the La0.5Y0.5ScO3/SrSn0.75Ti0.25O3 heterojunction grown on PbZr0.25Ti0.75O3(001) was studied in an ML model of a dielectric-dependent hybrid + spin-orbit coupling (remark: this method failed a lab check), where its valence band lineup (La0.5Y0.5ScO3 measured from SrSn0.75Ti0.25O3) equals 0.49 eV. Within an ML model of a dielectric-dependent hybrid + spin-orbit coupling, the KTa0.25Nb0.75O3/La0.5Bi0.5GaO3 heterojunction grown on BaHf0.5Ge0.5O3(001) (remark: this method failed a lab check) is found to have a valence band lineup (KTa0.25Nb0.75O3 measured from La0.5Bi0.5GaO3) of -0.38 eV. Within an ML model of a dielectric-dependent hybrid + spin-orbit coupling, the PbZr0.5Ti0.5O3/KNbO3 heterojunction grown on NaTaO3(001) (remark: this method failed a lab check) is found to have a valence band lineup (PbZr0.5Ti0.5O3 measured from KNbO3) of 1.14 eV. Within an ML model of a dielectric-dependent hybrid + spin-orbit coupling, SrZr0.25Sn0.75O3/BaTiO3 on BiAl0.75Sc0.25O3(001) (remark: this method failed a lab check) is found to have a valence band lineup (SrZr0.25Sn0.75O3 measured from BaTiO3) of -0.98 eV. the β-Al0.25In0.5Ga1.25O3/β-(Al0.125Ga0.875)2O3 heterojunction grown on β-Al1.25In0.25Ga0.5O3(001) was studied in an ML model of a dielectric-dependent hybrid + spin-orbit coupling (remark: this method failed a lab check), where its valence band lineup (β-Al0.25In0.5Ga1.25O3 measured from β-Al0.25Ga1.75O3) equals 0.23 eV. the PbSn0.5Ti0.5O3/YSc0.25In0.75O3 heterojunction grown on SrZr0.5Sn0.5O3(001) was studied in an ML model of a dielectric-dependent hybrid + spin-orbit coupling (remark: this method failed a lab check), where its valence band lineup (PbSn0.5Ti0.5O3 measured from YSc0.25In0.75O3) equals 0.74 eV. Within an ML model of a dielectric-dependent hybrid + spin-orbit coupling, β-AlIn0.25Ga0.75O3/β-Al1.5In0.25Ga0.25O3 on β-Al0.75In0.25GaO3(010) (remark: this method failed a lab check) is found to have a valence band lineup (β-AlIn0.25Ga0.75O3 measured from β-Al1.5In0.25Ga0.25O3) of 0.12 eV. Within an ML model of a dielectric-dependent hybrid + spin-orbit coupling, the YScO3/CaZrO3 heterojunction grown on CaZr0.5Ge0.5O3(001) (remark: this method failed a lab check) is found to have a valence band lineup (YScO3 measured from CaZrO3) of 0.55 eV. the Ba0.5Ca0.5Zr0.75Ge0.25O3/SrTiO3 heterojunction grown on K0.5Na0.5NbO3(001) was studied in an ML model of a dielectric-dependent hybrid + spin-orbit coupling (remark: this method failed a lab check), where its valence band lineup (Ba0.5Ca0.5Zr0.75Ge0.25O3 measured from SrTiO3) equals -0.68 eV. the LaGa0.75Sc0.25O3/K0.5Ag0.5Nb0.75Sb0.25O3 heterojunction grown on SrSnO3(001) was studied in an ML model of a dielectric-dependent hybrid + spin-orbit coupling (remark: this method failed a lab check), where its valence band lineup (LaGa0.75Sc0.25O3 measured from K0.5Ag0.5Nb0.75Sb0.25O3) equals -0.17 eV. Within an ML model of a dielectric-dependent hybrid + spin-orbit coupling, the NaTa0.25Sb0.75O3/K0.5Ag0.5SbO3 heterojunction grown on KTa0.25Nb0.75O3(001) (remark: this method failed a lab check) is found to have a valence band lineup (NaTa0.25Sb0.75O3 measured from K0.5Ag0.5SbO3) of -0.95 eV. Within an ML model of a dielectric-dependent hybrid + spin-orbit coupling, the LaGaO3/K0.5Na0.5Ta0.5Sb0.5O3 heterojunction grown on PbTiO3(001) (remark: this method failed a lab check) is found to have a valence band lineup (LaGaO3 measured from K0.5Na0.5Ta0.5Sb0.5O3) of 0.44 eV. β-In0.25Ga1.75O3/β-Al1.5Ga0.5O3 on β-Al0.5Ga1.5O3(−201) was studied in an ML model of a dielectric-dependent hybrid + spin-orbit coupling (remark: this method failed a lab check), where its valence band lineup (β-In0.25Ga1.75O3 measured from β-Al1.5Ga0.5O3) equals 0.56 eV. LaYO3/CaSnO3 on KTaO3(001) was studied in an ML model of a dielectric-dependent hybrid + spin-orbit coupling (remark: this method failed a lab check), where its valence band lineup (LaYO3 measured from CaSnO3) equals 0.82 eV. Within an ML model of a dielectric-dependent hybrid + spin-orbit coupling, the La0.5Bi0.5InO3/AgNbO3 heterojunction grown on BaZrO3(001) (remark: this method failed a lab check) is found to have a valence band lineup (La0.5Bi0.5InO3 measured from AgNbO3) of -0.20 eV. the KNbO3/Ba0.5Ca0.5ZrO3 heterojunction grown on Ca0.5Pb0.5HfO3(001) was studied in an ML model of a dielectric-dependent hybrid + spin-orbit coupling (remark: this method failed a lab check), where its valence band lineup (KNbO3 measured from Ba0.5Ca0.5ZrO3) equals 0.63 eV.